Estimated by a model fitted to DFT

* molybdenite (MoS2) (P6_3/mmc), complex formed by a carbon-for-sulfur substitution and the vanadium interstitial: estimated HSE06 (remark: shallow levels aren't counted) E(0/1+) - E_VBM 0.62 eV